ML-DD-r2SCANH with spin-orbit coupling predicts that NaBiWMoO8 (P-1) has an estimated band-gap energy of 4.40 eV.